# Properties predicted by machine learning for possibly hypothetical materials

ML-r²SCAN predicts that (Lu,Y)Ox-inserted amorphous SiO2/HfO2 (inserted cations: 75% Lu, 25% Y) (remark: a learned potential made the glass; this method failed a lab check; the HfO2 is largely crystalline) has a threshold voltage shift ΔVth of -0.270 V.
ML-r2SCAN+rVV10 gives tetragonal ZnGa2Te4(100) on rock-salt GdSb(100) (remark: this method failed a lab check) an ideal work of separation (W_sep) of 0.39 J m⁻².
ML-r2SCAN with HSE06 band edges gives the Sc5Si3/3C-SiC(110) metal-semiconductor junction (remark: this method failed a lab check) an Ec − EF at the interface of 0.41 eV.
ML-r²SCAN predicts that YRh2Pd2 (space group Cmmm, orthorhombic) has an estimated band gap of 0.00 eV.
ML-r2SCAN+rVV10 gives AlP21Pb2 (space group P-42m, tetragonal) (temp. 300 K) an isotope-pure lattice thermal conductivity (LTC) of 1.77 W/mK.
ML-r²SCAN gives amorphous Ge oxynitride with 35% N (remark: a learned potential made the glass) a formation energy per atom of -1.49 eV/atom.
ML-r2SCAN+rVV10 predicts that hexagonal perovskite Ba5Nb4O15(0001) on hexagonal CaAgP(10-10) (remark: this method failed a lab check) has an ideal work of separation (W_sep) of 1.08 J m⁻².
an ML model of the study of a defect (r2SCAN+rVV10, against HSE06's band edges) predicts that As_{S} in BeS (space group P3221, trigonal) (remark: further charges may be stable) has a ΔEf of the defect at midgap under optimal growth conditions for its formation of 1.04 eV.
ML-r²SCAN predicts that the amorphous ZrO2–Ru3Sc interface (remark: a learned potential made the glass) has an unrelaxed Wad of 3.60 J m⁻².
ML-r2SCAN+rVV10 predicts that Pt3Sn(111)/monazite-structured LaPO4(001) (remark: this method failed a lab check) has a separation work of 0.74 J m⁻².
ML-r²SCAN gives MnOPdSb (space group F-43m, cubic) a bulk modulus B of 114 GPa.
ML-r²SCAN gives Fr2LiAs (space group Cmcm, orthorhombic) an effective mass of electrons of 0.171 m_e.
ML-r²SCAN gives amorphous Co6Ni54P10Zr30 (remark: a learned potential made the glass) a formation energy per atom of -0.49 eV/atom.
ML-r2SCAN+rVV10 with HSE06 band edges predicts that Cu(001) on Sn-ended CaSnO3(010) (orthorhombic perovskite structure) has an Ec − EF at the interface of 1.37 eV.
ML-HSE06+SOC predicts that the AlAs0.1875Sb0.8125/In0.5625Ga0.4375As0.3125Sb0.6875 heterojunction grown on GaSb(001) (remark: this method failed a lab check) has a valence-band edge of the first layer above that of the second layer of -0.45 eV.
ML-r2SCAN+rVV10 gives a bilayer of CrAgP2Se6 (remark: this method failed a lab check) a work of adhesion (Wad) of 0.262 J m⁻².